# Properties predicted by machine learning for known or invented materials

Compound	Space group	Theory	Intensity reflection coefficient at 550 nm [%]
Au2HgIn	Pmmn	ML-r²SCAN	75
SrPd2IrGa4	#166	ML-r²SCAN	52
Zr5Cu2Ga5	#12	ML-r²SCAN	48
TiCuAgGa	#216	ML-r²SCAN	39
Ti6Co5Ga	Immm	ML-r²SCAN	50
SrCu2Si2	#129	ML-r²SCAN	54
Sr3YO	#15	ML-r2SCAN+rVV10	49
Sr4La3Sc	#25	ML-r²SCAN	60
YCoGa	#62	ML-r²SCAN	51
ZrSr8Co4	#139	ML-r²SCAN	52
Ru5TeS5	#12	ML-r²SCAN	48
HoNi4In	Cmmm	ML-r²SCAN	60